Estimated by a model fitted to DFT

At the surrogate HSE06 level, As at an Al site next to Mo on the Al site in alpha-Al2O3 in R-3c shows a binding energy for As_Al(+2) + Mo_Al(+1) → As_Al–Mo_Al(+3) of -0.65 eV.